Properties predicted by machine learning for possibly hypothetical materials (not simulated directly)

When vanadium at the magnesium position in ordered Cd0.25Mg0.75S (space group P-43m, no. 215) (in the growth that favours it most) is calculated with ML-r2SCAN with HSE06 band edges (remark: further charges may be stable), the formation energy at the VBM for charge state 0 is 1.4 eV.